Cd2InGeP5 (space group P6_3mc, No. 186), temperature: 300 K | ML-r²SCAN+rVV10 | lattice thermal conductivity κl in the absence of isotopic disorder: 6 W/(m·K)
Ag2TeSeS2 (space group P3m1, No. 156), temperature: 300 K | ML-r²SCAN | lattice thermal conductivity κl in the absence of isotopic disorder: 0.5 W/(m·K)
Y3O2(WO3)2I (space group Pnma), at 300 K | ML-r²SCAN | lattice thermal conductivity κl in the absence of isotopic disorder: 4 W/(m·K)
Ca3Al2Si6P4N8 (space group P-4, No. 81), temperature: 300 K | ML-r²SCAN | lattice thermal conductivity κl in the absence of isotopic disorder: 3 W/(m·K)
Ra8Sb4O17 (space group Cm, No. 8) | ML-r²SCAN | isotope-pure κph at room temperature, averaged over directions (BTE, r2SCAN): 0.9 W/(m·K)
Rb2Y2HfS6 (space group C2/m), at 300 K | ML-r²SCAN+rVV10 | lattice thermal conductivity κl in the absence of isotopic disorder: 2.6 W/(m·K)
LaCu3Se3 (space group P-31m, No. 162), temperature: 300 K | ML-r²SCAN | lattice thermal conductivity κl in the absence of isotopic disorder: 1.1 W/(m·K)
K7Cu3O8 (space group P-1, No. 2), temperature: 300 K | ML-r²SCAN | lattice thermal conductivity κl in the absence of isotopic disorder: 1.5 W/(m·K)